Surrogate-model predictions for known or invented materials.

According to ML-r2SCAN, InHgF4 (Pnma, No. 62) has a distance to the next conduction band of 0.6 eV.
According to ML-r2SCAN, Ca3In2N4 (C2/m, No. 12) has a distance to the next conduction band of 1.8 eV.
At the ML-r²SCAN+rVV10 level, Hg(BrO3)(OH) (P21/c, No. 14) shows a distance to the next conduction band of 0.4 eV.
At the ML-r²SCAN+rVV10 level, Ba2ZnO2F2 (P-4m2) shows a distance to the next conduction band of 1.2 eV.
According to ML-r2SCAN, Ba3Ca2Th2N6 (P21/c) has a distance to the next conduction band of 0.3 eV.
According to ML-r2SCAN, RbHfON (Pca21, No. 29) has a distance to the next conduction band of 0.4 eV.
According to ML-r2SCAN, YGdO2Se (P21/m, No. 11) has a distance to the next conduction band of 0.2 eV.
At the ML-r²SCAN+rVV10 level, potassium tin iodide (KSnI3) (P4/mbm, No. 127) shows a distance to the next conduction band of 0.0 eV.
At the ML-r²SCAN+rVV10 level, In4CoCuBi2S11 (P21/m, No. 11) shows a distance to the next conduction band of 0.1 eV.
At the ML-r2SCAN level, Th2Be11As3N7 (R3c, No. 161) shows a distance to the next conduction band of 0.2 eV.
At the ML-r²SCAN+rVV10 level, C14H24Ag2F4O4S4 (P-1, No. 2) shows a distance to the next conduction band of 0.1 eV.
According to ML-r2SCAN, Ca2Ti4O9F2 (C2/m, No. 12) has a distance to the next conduction band of 0.1 eV.